Neural-network predictions (not first-principles results)

Ca3RuSi2O9 (P21/c), Li on Ca's site; ML-DD-RSH-CAM (remark: further charges may be stable); (-1/0) defect level above the top of the valence band 1.86 eV
BeGeAs2 (I-42d), Ge on As's site; ML-HSE06 (remark: further charges may be stable); (-1/0) defect level above the top of the valence band 0.24 eV
MgGaF5 (C2221), O on F's site; ML-HSE06 (remark: further charges may be stable); (-1/0) defect level above the top of the valence band 4.34 eV
post-aragonite BaCO3, potassium substituting for barium (K_{Ba}); ML-DD-RSH-CAM (remark: further charges may be stable); (-1/0) defect level above the top of the valence band 1.78 eV
Zn4In2GaIr2O12 (P4322), oxygen self-interstitial (O_{i}); ML-r2SCAN with HSE06 band edges (remark: further charges may be stable); (-1/0) defect level above the top of the valence band 1.33 eV
BaP10 (Cmc21), vacant barium site (Va_{Ba}); ML-r2SCAN with HSE06 band edges (remark: further charges may be stable); (-1/0) defect level above the top of the valence band 0.32 eV
Ba2Nb2O7 (Cmc21), chlorine substituting for oxygen (Cl_{O}); ML-r2SCAN with HSE06 band edges (remark: further charges may be stable); (-1/0) defect level above the top of the valence band 3.99 eV
Na4Ba3As4 (Immm), oxygen substituting for arsenic (O_{As}); ML-DD-RSH-CAM (remark: further charges may be stable); (-1/0) defect level above the top of the valence band 0.67 eV
NaAuH3 (P-1), H vacancy; ML-r2SCAN+rVV10 with HSE06 band edges (remark: further charges may be stable); (-1/0) defect level above the top of the valence band 1.86 eV
Ca5Ga2Sb6 (Pbam), tin substituting for antimony (Sn_{Sb}); ML-r2SCAN+rVV10 with HSE06 band edges (remark: further charges may be stable); (-1/0) defect level above the top of the valence band 0.12 eV
Ca2Y3Al6In3Te23 (C2/m), In vacancy; ML-r2SCAN with HSE06 band edges (remark: further charges may be stable); (-1/0) defect level above the top of the valence band 0.40 eV
BaGeTeO6 (P312), nitrogen substituting for oxygen (N_{O}); ML-HSE06 (remark: further charges may be stable); (-1/0) defect level above the top of the valence band 3.01 eV
ZnSnF6 (R-3), aluminum substituting for tin (Al_{Sn}); ML-DD-RSH-CAM (remark: further charges may be stable); (-1/0) defect level above the top of the valence band 4.39 eV
Ga3AlP4 (I-42m), Si on Al's site; ML-HSE06 (remark: further charges may be stable); (-1/0) defect level above the top of the valence band 2.35 eV
Ag2Al2SeS3 (C2), magnesium substituting for aluminum (Mg_{Al}); ML-DD-RSH-CAM (remark: further charges may be stable); (-1/0) defect level above the top of the valence band 0.50 eV
Sr2MnSnO6 (Fm-3m), vacant oxygen site (Va_{O}); ML-HSE06 (remark: further charges may be stable); (-1/0) defect level above the top of the valence band 2.39 eV
LiAl2O4H (R-3m), hydrogen self-interstitial (H_{i}); ML-HSE06 (remark: further charges may be stable); (-1/0) defect level above the top of the valence band 5.20 eV
SrLaSbTe (R3m), lithium substituting for strontium (Li_{Sr}); ML-r2SCAN+rVV10 with HSE06 band edges (remark: further charges may be stable); (-1/0) defect level above the top of the valence band 0.01 eV
Sc2S3 (P-1), hydrogen substituting for sulfur (H_{S}); ML-DD-RSH-CAM (remark: further charges may be stable); (-1/0) defect level above the top of the valence band 2.60 eV
BeO (P63mc), rubidium substituting for beryllium (Rb_{Be}); ML-r2SCAN with HSE06 band edges (remark: further charges may be stable); (-1/0) defect level above the top of the valence band 3.12 eV
BaZn4Se4S (Imm2), Li on Zn's site; ML-r2SCAN with HSE06 band edges (remark: further charges may be stable); (-1/0) defect level above the top of the valence band 0.20 eV
Li7BiTe2 (I4/mmm), vacant bismuth site (Va_{Bi}); ML-r2SCAN+rVV10 with HSE06 band edges (remark: further charges may be stable); (-1/0) defect level above the top of the valence band 1.64 eV
Cu2SiS3 (Cc), vacant copper site (Va_{Cu}); ML-HSE06 (remark: further charges may be stable); (-1/0) defect level above the top of the valence band 0.11 eV
Li4IBr2Cl (Pmn21), Cl vacancy; ML-HSE06 (remark: further charges may be stable); (-1/0) defect level above the top of the valence band 4.82 eV
ZnZrF6 (R-3), oxygen substituting for fluorine (O_{F}); ML-HSE06 (remark: further charges may be stable); (-1/0) defect level above the top of the valence band 3.91 eV
La2SiO5 (C2/c), magnesium substituting for lanthanum (Mg_{La}); ML-r2SCAN with HSE06 band edges (remark: further charges may be stable); (-1/0) defect level above the top of the valence band 1.52 eV
Be2Si2AsP3 (C2), niobium substituting for arsenic (Nb_{As}); ML-r2SCAN with HSE06 band edges (remark: further charges may be stable); (-1/0) defect level above the top of the valence band 1.37 eV
KSb (P21/c), oxygen substituting for antimony (O_{Sb}); ML-r2SCAN+rVV10 with HSE06 band edges (remark: further charges may be stable); (-1/0) defect level above the top of the valence band 0.62 eV
Sr5Ca2Nb2O9 (Cmmm), nitrogen substituting for oxygen (N_{O}); ML-r2SCAN with HSE06 band edges (remark: further charges may be stable); (-1/0) defect level above the top of the valence band 0.38 eV
YP5 (P21/m), carbon substituting for phosphorus (C_{P}); ML-HSE06 (remark: further charges may be stable); (-1/0) defect level above the top of the valence band 0.25 eV
Cu3ScSe3 (R-3), vacant copper site (Va_{Cu}); ML-DD-RSH-CAM (remark: further charges may be stable); (-1/0) defect level above the top of the valence band 0.00 eV
YScO3 (Pnma), Zr on Y's site; ML-HSE06 (remark: further charges may be stable); (-1/0) defect level above the top of the valence band 5.51 eV